Estimated by a model fitted to DFT

According to ML-predicted HSE06, a Ge substitutional on Al paired with an O vacancy (Ge$_{Al}$–V$_{O}$) in θ-Al$_{2}$O$_{3}$ (C2/m) has a binding energy E$_{b}$ (positive means attraction) for p-type limit, E$_{F}$ = E$_{v}$ of -1.05 eV.
According to ML-estimated HSE06, a Ti substitutional on Ga paired with a Be interstitial (Ti$_{Ga}$–Be$_{i}$) in InGaZnO$_{4}$ (P2/m) (ordered alloy structure) has a binding energy E$_{b}$ (positive means attraction) for neutral defects of -0.69 eV.
According to ML-predicted HSE06, a Mg substitutional on Si paired with an O substitutional on Ge (Mg$_{Si}$–O$_{Ge}$) in zinc blende SiGe (ordered alloy structure) (remark: shallow levels aren't counted) has a (-/0) CTL below the CBM of 0.32 eV.
At the estimated HSE06 level, a vacancy of Si next to interstitial Cu in 4H-SiC (P63mc) shows a binding energy E$_{b}$ (positive means attraction) for (V$_{Si}$-Cu$_{i}$)′′′ from V$_{Si}$′′ + Cu$_{i}$′ of 4.1 eV.
At the ML-estimated HSE06 level, an Al substitutional paired with a Sr substitutional (Al$_{C}$–Sr$_{C}$) in C (Fd$\bar{3}$m) (remark: shallow levels aren't counted) shows a (+/2+) CTL above the VBM of 0.18 eV.
According to estimated HSE06, a S substitutional on N paired with a Cu interstitial (S$_{N}$–Cu$_{i}$) in wurtzite GaN has a binding energy E$_{b}$ (positive means attraction) for n-type limit, E$_{F}$ = E$_{c}$ of 0.81 eV.
At the ML-estimated HSE06 level, a Fe substitutional on Hf paired with a Sc substitutional on Hf (Fe$_{Hf}$–Sc$_{Hf}$) in monoclinic HfO$_{2}$ (P2$_{1}$/c) shows a binding energy E$_{b}$ (positive means attraction) for n-type limit, E$_{F}$ = E$_{c}$ of -0.36 eV.
According to surrogate HSE06, a P substitutional on O paired with a Zn substitutional on Sc (P$_{O}$–Zn$_{Sc}$) in cubic Sc$_{2}$O$_{3}$ (Ia$\bar{3}$) has a binding energy E$_{b}$ (positive means attraction) for (P$_{O}$-Zn$_{Sc}$)$^{••}$ from P$_{O}^{•••}$ + Zn$_{Sc}$′ of 2.75 eV.
At the estimated r2SCAN level, Ni interstitial migration in bulk 2H-MoS$_{2}$ (+1 charge state) shows a migration barrier of 0.68 eV.
At the ML-HSE06 level, a Hf substitutional on W paired with a Re substitutional on W (Hf$_{W}$–Re$_{W}$) in tungstenite (WS$_{2}$) (P6$_{3}$/mmc) (remark: shallow levels aren't counted) shows a (-/0) CTL above the VBM of 0.13 eV.
According to surrogate HSE06, a B-on-As antisite defect paired with a F interstitial (B$_{As}$–F$_{i}$) in zinc blende BAs (remark: shallow levels aren't counted) has a (0/+) CTL above the VBM of 0.06 eV.
At the ML-estimated HSE06 level, Te on O's site next to interstitial vanadium (V, which isn't a vacancy) in wurtzite BeO (P63mc) (remark: shallow levels aren't counted) shows a (0/+) CTL below the CBM of 2.85 eV.
At the surrogate r2SCAN level, Cr interstitial migration in diamond-cubic Si (-1 charge state) shows a migration barrier of 0.75 eV.
According to surrogate HSE06, La on Ga's site next to interstitial Ga in zinc-blende GaAs (F-43m) has a binding energy E$_{b}$ (positive means attraction) for neutral defects of 0.29 eV.
At the ML-predicted HSE06 level, C on O's site next to Sn on La's site in hexagonal La2O3 (P-3m1) (remark: shallow levels aren't counted) shows a (5-/3-) CTL above the VBM of 5.24 eV.
According to estimated HSE06, Fe on Si's site next to Sr on Si's site in beta-Si3N4 (P63/m) has a binding energy E$_{b}$ (positive means attraction) for p-type limit, E$_{F}$ = E$_{v}$ of 0.63 eV.
According to ML-HSE06, a F substitutional on N paired with a Ga substitutional on Si (F$_{N}$–Ga$_{Si}$) in sinoite (Si$_{2}$N$_{2}$O) has a binding energy E$_{b}$ (positive means attraction) for (F$_{N}$-Ga$_{Si}$)′′′ from F$_{N}$′′ + Ga$_{Si}$′ of -0.83 eV.
According to estimated r2SCAN, N interstitial migration in bixbyite Y$_{2}$O$_{3}$ (-1 charge state) has a migration barrier of 1.45 eV.
At the ML-predicted r2SCAN level, diffusion of the Ge$_{Ir}$-V$_{Ir}$ complex in fcc Ir shows a migration barrier of 2.14 eV.
At the ML-r2SCAN level, Cr interstitial migration in β-Ga$_{2}$O$_{3}$ (+4 charge state) shows a migration barrier of 1.33 eV.
At the ML-estimated HSE06 level, a Ca substitutional on Si paired with a F interstitial (Ca$_{Si}$–F$_{i}$) in α-quartz SiO$_{2}$ (P3$_{2}$21) (remark: shallow levels aren't counted) shows a (+/2+) CTL above the VBM of 0.27 eV.
According to ML-predicted HSE06, interstitial Cr next to interstitial N in MgO (Fm-3m) has a binding energy E$_{b}$ (positive means attraction) for (Cr$_{i}$-N$_{i}$)$^{••••}$ from Cr$_{i}^{•••}$ + N$_{i}^{•}$ of -0.76 eV.
According to ML-predicted HSE06, a N substitutional on P paired with an In vacancy (N$_{P}$–V$_{In}$) in zinc blende InP (F$\bar{4}$3m) (remark: shallow levels aren't counted) has a (0/+) CTL above the VBM of 0.12 eV.
At the ML-estimated HSE06 level, a Ta substitutional on Sn paired with a Cu interstitial (Ta$_{Sn}$–Cu$_{i}$) in rutile SnO$_{2}$ (remark: shallow levels aren't counted) shows a (2+/3+) CTL above the VBM of 1.1 eV.
According to ML-HSE06, a Ca substitutional on In paired with a Ge substitutional on In (Ca$_{In}$–Ge$_{In}$) in c-In$_{2}$O$_{3}$ has a binding energy E$_{b}$ (positive means attraction) for n-type limit, E$_{F}$ = E$_{c}$ of 0.55 eV.
According to ML-HSE06, a Si substitutional on Ca paired with a H interstitial (Si$_{Ca}$–H$_{i}$) in cubic CaF$_{2}$ has a binding energy E$_{b}$ (positive means attraction) for neutral defects of 2.82 eV.
At the ML-HSE06 level, Co interstitial migration in anatase TiO$_{2}$ (+1 charge state) shows a migration barrier of 0.73 eV.
At the ML-predicted HSE06 level, Pt on Ge's site next to Ti on Ge's site in diamond-cubic Ge (Fd-3m) shows a binding energy E$_{b}$ (positive means attraction) for (Pt$_{Ge}$-Ti$_{Ge}$)$^{×}$ from Pt$_{Ge}^{×}$ + Ti$_{Ge}^{×}$ of 0.43 eV.
At the ML-HSE06 level, a Ge substitutional on Zr paired with a Si substitutional on Zr (Ge$_{Zr}$–Si$_{Zr}$) in baddeleyite (ZrO$_{2}$) shows a binding energy E$_{b}$ (positive means attraction) for (Ge$_{Zr}$-Si$_{Zr}$)′′ from Ge$_{Zr}$′′ + Si$_{Zr}^{×}$ of 0.57 eV.
At the ML-estimated HSE06 level, a N substitutional on O paired with a S substitutional on O (N$_{O}$–S$_{O}$) in wurtzite ZnO (P6$_{3}$mc) (remark: shallow levels aren't counted) shows a (-/0) CTL above the VBM of 1.61 eV.
At the ML-r2SCAN level, Pd interstitial migration in zinc blende ZnTe (+2 charge state) shows a migration barrier of 0.5 eV.
According to estimated HSE06, a Mg substitutional on Ge paired with a N substitutional on O (Mg$_{Ge}$–N$_{O}$) in rutile GeO$_{2}$ has a binding energy E$_{b}$ (positive means attraction) for p-type limit, E$_{F}$ = E$_{v}$ of 3.22 eV.